Estimates, from a fitted model

Columns: ML-estimated formation enthalpy [eV/atom]; ML-estimated bulk modulus [gigapascals]
gallium(III) hydride (GaH3): 0.17 8.8
Bi6O13 (C2/m): -1.04 83
Ba2IN: -1.33 36.0
HfTiSe4: -1.33 39.2
TiGeO4: -2.60 215
ErCoS3: -1.39 86
Nb10As7: -0.65 158
Ag3ScSe4: -0.64 54
Ru23Ta6: -0.16 281
Eu0.92Pb1.5939Ba0.4761Se4: -1.19 48.0
Gd(HS)3: -0.99 36.0
La3Na: -0.02 21.7
Na2SiBrF11: -2.26 17.3
HfTi2O6 (C2/m): -3.44 176
Ho4.03RhMg0.97 (F-43m): -0.42 61
InMn: -0.02 64